Formula	Space group	Functional	ε∞
Fr3K2Ga5S10	P2_1/c, No. 14	ML-hybrid DFT (HSE06)	3.88